Estimates for ideal, clean interfaces

compound	theory	remark	work per unit area to separate the interface into two free surfaces [J/m^2]
B2 PrHg(111)/hexagonal Cd(0001)	estimated r2SCAN+rVV10	-	1.5
I4/mmm WSi2(001) on R-3m YOF(0001)	estimated r2SCAN+rVV10	this method failed a lab check: work of separation	0.5
P63/mcm Sc5Si3(10-10) on Cmcm Fe3Al2Si4(010)	estimated r2SCAN+rVV10	-	3.2
Fm-3m Cu(100) on Fm-3m PtSn2(111)	estimated r2SCAN+rVV10	-	1.9